* Al1 Ni1 Zn2 (Cmcm, No. 63): ML-r2SCAN meta-GGA shear modulus 58 GPa
* amorphous Ta2O5-GeO2-ZrO2-Al2O3 (molar ratio 47.7:23.4:20.3:8.6): ML-r²SCAN with HSE06's shift (remark: a learned potential made the glass; this method failed a lab check) estimated Tauc gap energy ET 4.84 eV
* Eu1 O4 Sb1 (C2/c, No. 15): ML-r2SCAN meta-GGA CBM effective mass 16.7 mₑ
* O3 Sc2 (C2/m, No. 12), fluorine-on-oxygen substitution (F_O), at the allowed chemical potentials that minimize its formation energy: ML-r²SCAN with HSE06 band edges (remark: further charges may be stable) formation energy for EF in the middle of the band gap -1.54 eV